Surrogate-model predictions for materials that may not exist (not first-principles results)

With ML-r2SCAN+rVV10, we obtain for CrO₈P₂ in P3̄m1, trigonal a me* of 1.6 m_0.